non-crystalline C0.59H0.41 (2.166 g/cc)
functional: ML-r2SCAN+rVV10
remark: a learned potential made the glass
elastic modulus (E): 239 GPa

a-Ti44Zr35Cu21
functional: ML-DFT-r2SCAN
remark: a learned potential made the glass; the modulus is about 15% above a fully relaxed glass's
elastic modulus (E): 77 GPa

non-crystalline Sb40Te37Ge23
functional: ML-r2SCAN+rVV10
remark: a learned potential made the glass
elastic modulus (E): 28 GPa

non-crystalline Se98Sn2
functional: ML-r2SCAN+rVV10
remark: a learned potential made the glass
elastic modulus (E): 12 GPa

non-crystalline HfO2-Nb2O5-WO3 (17.5 mol% WO3 and 9.3 mol% Nb2O5, balance HfO2)
functional: ML-r2SCAN+rVV10
remark: a learned potential made the glass
elastic modulus (E): 103 GPa

non-crystalline Y2O3-SrO-La2O3 (34.6 mol% Y2O3 and 19.2 mol% La2O3, balance SrO)
functional: ML-r2SCAN+rVV10
remark: a learned potential made the glass
elastic modulus (E): 76 GPa

amorphous Ge68Ga3Te29
functional: ML-r2SCAN+rVV10
remark: a learned potential made the glass
elastic modulus (E): 50 GPa

non-crystalline In2O3-SnO2-CaO-GeO2 (33.3 mol% In2O3, 12 mol% CaO and 6.7 mol% GeO2, balance SnO2)
functional: ML-r2SCAN+rVV10
remark: a learned potential made the glass
elastic modulus (E): 110 GPa